Estimated by a model fitted to DFT

estimated HSE06 predicts that the nearest-neighbour configuration of the Ge-on-In substitution and Li at a site normally held by In in crystalline InGaZnO4, with Ga and Zn ordered in rows has a charge-conserving binding energy for Ge_In(+1) + Li_In(0) → Ge_In–Li_In(+1) of 0.32 eV. estimated HSE06 gives an In atom occupying a Zn site next to P at a Se site in zinc-blende ZnSe a binding energy of the neutral pair of 2.93 eV. ML-estimated r2SCAN gives Na_Si with a neighbouring V_Si in NiSi (Pnma) (orthorhombic) a migration enthalpy of 2.07 eV. ML-HSE06 predicts that a vacancy on the O sublattice as a nearest neighbour of the Li_i defect in alpha-Al2O3 (remark: shallow levels aren't counted) has a location of ε(+1/0) above the valence band edge of 6.48 eV. surrogate HSE06 gives the 1NN complex of an extra Cl atom between lattice sites with an extra Cl atom between lattice sites in alpha-quartz GeO2 (P3121) a binding energy with pair and constituents neutral of 1.91 eV. surrogate HSE06 gives the I-on-N substitution next to the La-on-Al substitution in wurtzite AlN a binding energy (positive if they attract) (I_N(0) + La_Al(0) → I_N–La_Al(0)) of 0.59 eV. ML-estimated r2SCAN gives the C interstitial carrying total charge 0 in CdTe (F-43m) (zinc-blende) an energy barrier for diffusion (excluding formation) of 0.66 eV. ML-HSE06 predicts that the Si_C-Sn_C complex in diamond (C) has a binding energy at E_F = mid-gap of -3.18 eV. ML-predicted HSE06 predicts that the 1NN complex of the Ti monovacancy with P at a site normally held by O in rutile TiO2 has a binding energy (Fermi level at the host's own trapped hole's level) of 0.52 eV. estimated HSE06 predicts that an interstitial vanadium atom next to an interstitial vanadium atom in diamond cubic silicon (No. 227) has a binding energy E_b for n-type limit, E_F = E_c (energy cost of separating the pair) of 1.5 eV. surrogate HSE06 predicts that P migration by the interstitial mechanism in SiC (P63mc) (4H, charge +2) has a migration enthalpy of 1.69 eV. estimated HSE06 predicts that the B_Al-V_Al pair in rhombohedral perovskite LaAlO3 (remark: shallow levels aren't counted) has a E(0/-1) − E_VBM of 1.09 eV. ML-predicted HSE06 predicts that N on O's site next to Ti on In's site in cubic In2O3 has a neutral-state association energy of 1.24 eV. ML-predicted HSE06 predicts that a nearest-neighbor pair of Mg replacing a Sn atom and an As atom occupying an O site in alpha-SnO (P4/nmm) has a binding energy of the complex formed via As_O(-1) + Mg_Sn(0) → As_O–Mg_Sn(-1) of 0.27 eV. ML-predicted HSE06 predicts that a nearest-neighbor pair of Pt on the Ge site and N replacing a Ge atom in alpha-Ge (remark: shallow levels aren't counted) has a ε(+1/0) − E_V of 0.16 eV. ML-predicted HSE06 predicts that the Re-on-Hf substitution immediately neighbouring the F-on-O substitution in HfZrO4 (Pc) (an ordered alloy) (remark: shallow levels aren't counted) has a E_C − ε(+2/+1) of 2.04 eV.